Estimated by a model fitted to DFT

formula & space group & case & theory & result \\
\hline
silicon & - & Li at an interstitial site directly beside substitutional Sb on the Si site & estimated HSE06 & charge-conserving binding energy for Sb_Si(+1) + Li_i(+1) + 2 e⁻ → Sb_Si–Li_i(0) -0.1 eV \\
hexagonal GaN & - & 1NN complex of the Mo_Ga substitutional defect with K at a site normally held by Ga & surrogate HSE06 & energy gain upon K_Ga(0) + Mo_Ga(+3) → K_Ga–Mo_Ga(+3) 0.58 eV \\
polar orthorhombic HfO2 & - & Be at a Hf site paired with a H interstitial & surrogate HSE06 & energy lowering upon pairing, Be_Hf(+1) + H_i(+1) → Be_Hf–H_i(+2) 0.81 eV \\
monoclinic ZrO2 & - & Y at a site normally held by Zr directly beside a single O interstitial & surrogate HSE06 & pair binding energy at total charge -1 0.28 eV \\
4H-SiC & P63mc & Sb_C-Cr_i pair & ML-HSE06 & pair binding energy (Sb_C(+1) + Cr_i(-1) → Sb_C–Cr_i(0)) 0.83 eV \\